All results below come from a machine-learned surrogate that estimates what the named method would give; none is a calculation or measurement. Some random noise has been added.

According to surrogate HSE, the pairing energy (neutral pair from neutral constituents, positive = bound) for the (Hf_La + Na_i) complex in rhombohedral perovskite AlLaO3 equals 1.9 eV.
This section concerns Ga_B-La_B in zinc-blende boron arsenide, whose association energy for neutral defects (positive if bound) in surrogate HSE is 0.6 eV.
Result for the Nᵢ–Scᵢ complex in CuAu-I ordered In₀.₅Ga₀.₅As (atomically ordered alloy), surrogate HSE level, pair binding energy for neutral defects (> 0 is attractive): 2.71 eV.
Result for H on O's site next to Ni on Ti's site in rutile TiO2 (P42/mnm), surrogate HSE level, association energy (energy cost of separating the pair) for neutral defects: about 1.38 eV.
The surrogate HSE prediction for the Eb for neutral defects (positive = bound) of a substitutional Sn impurity at the B site adjacent to a substitutional S impurity at the N site in hexagonal boron nitride is 3.48 eV.
Result for Cl on Te's site next to interstitial S in ZnTe (F-43m), surrogate HSE level, binding energy (positive if they attract) (between neutral defects): about 2.05 eV.
Surrogate HSE predicts the neutral binding energy (referenced to the two isolated neutral defects, positive if pairing is favoured) for 1L-MoSe$_{2}$ containing an added Ti atom on top of the layer and an adsorbed Co atom as nearest neighbours to be 2.7 eV.
The value we adopt for the surrogate HSE binding energy (positive if they attract) (between neutral defects) of Zn on Si's site next to interstitial Au in ZrSiO4 (I41/amd) is 3.5 eV.
The short answer is that the surrogate HSE association energy for neutral defects (> 0 is attractive) for a vacancy of W next to La on W's site in 2H-WSe2 (P63/mmc) is 0.6 eV.
For reference, the surrogate HSE binding energy (positive if they attract) (between neutral defects) for the (Tiᵢ–Feᵢ) defect complex in 4H-SiC is about 2.7 eV.
Applied to an O vacancy paired with Pt on the In site in cubic diindium trioxide, surrogate HSE gives the binding energy of the complex for neutral pair from neutral constituents (positive = bound) as 0.19 eV.
Evaluating the pair binding energy (energy cost of separating the pair) for neutral pair from neutral constituents for the B_{In}-Ca_{In} complex in CuAu-I ordered InGaAs2 (P-4m2, an ordered alloy) with surrogate HSE gives about 0.35 eV.
The surrogate HSE value of the E_bind for neutral pair from neutral constituents (energy released on pairing) for Va_O–Cu_i in corundum (Al2O3) is about 4.13 eV.
Turning to B on Ti's site next to interstitial Ag in tetragonal SrTiO3 (I4/mcm), the surrogate HSE pair binding energy (neutral pair from neutral constituents, positive means attraction) amounts to 4.60 eV.
